Machine-learning estimates for real and hypothetical materials

## POBr3 (P1)
ML-r²SCAN and r²SCAN+rVV10 results
electronic permittivity: 3.14

## Hf3N4 (hafnium nitride) (Pnma)
ML-HSE06 hybrid DFT results
electronic permittivity: 8.1

## PtRhSbO6 (P-31c)
ML-r2SCAN meta-GGA results
electronic permittivity: 8.6

## CdIrF6 (cadmium iridium fluoride) (R-3)
ML-HSE06 hybrid DFT results
electronic permittivity: 2.54

## Ba2Al(PO4)2(OH) (P21/m)
ML-r2SCAN meta-GGA results
electronic permittivity by r2SCAN: 2.74

## Sr2HfO4 (strontium hafnium oxide) (Pbam)
ML-HSE06 hybrid DFT results
electronic permittivity: 3.56

## Ac2SeSF2 (P-1)
ML-HSE06 hybrid DFT results
electronic permittivity: 4.59

## SiO2(TeO3) (Cc)
ML-HSE06 hybrid DFT results
electronic permittivity: 3.11

## YSbS3 (P21/m)
ML-HSE06 hybrid DFT results
electronic permittivity: 7.40

## MgInAlSe4 (magnesium indium aluminum selenide) (P2/c)
ML-r2SCAN meta-GGA results
electronic permittivity by r2SCAN: 6.18

## FeAl(SbO3)2 (R-3)
ML-HSE06, on the structure from r²SCAN+U results
electronic permittivity: 5.14

## BaBAsO5 (P3121)
ML-r2SCAN meta-GGA results
electronic permittivity by r2SCAN: 2.94

## K3Y4AgHg2S10 (Ima2)
ML-HSE06 hybrid DFT results
electronic permittivity: 5.12

## Ra2AgCuTe2F2 (P2)
ML-HSE06 hybrid DFT results
electronic permittivity: 5.49

## CoSb2S2O4F12 (P-1)
ML-HSE06 hybrid DFT results
electronic permittivity: 2.13

## Y2ScP9O27 (P21)
ML-HSE06 hybrid DFT results
electronic permittivity: 2.44

## AlAsSe3 (P21)
ML-HSE06 hybrid DFT results
electronic permittivity: 6.31

## Ni6Ga2O9 (nickel gallium oxide) (P-31m)
ML-HSE06 hybrid DFT results
electronic permittivity: 4.41

## Cu2Zn2Hg3Br12 (copper zinc mercury bromide) (P-1)
ML-r2SCAN meta-GGA results
electronic permittivity by r2SCAN: 4.56

## DyPtF7 (dysprosium platinum fluoride) (P21/c)
ML-HSE06 hybrid DFT results
electronic permittivity: 2.52

## BiOCl (I41md)
ML-r2SCAN meta-GGA results
electronic permittivity by r2SCAN: 4.91

## Ba2O(O2) (P4/nmm)
ML-r2SCAN meta-GGA results
electronic permittivity: 3.76

## SiTe2 (P21/c)
ML-r²SCAN and r²SCAN+rVV10 results
electronic permittivity: 7.58

## Sc3BiP7H7O20 (P63mc)
ML-r2SCAN meta-GGA results
electronic permittivity by r2SCAN: 2.79